At the ML-r2SCAN level, TeMo3O8 (P21/m) (at 300 K) shows a median lifetime (heat carriers) of 7.9 ps.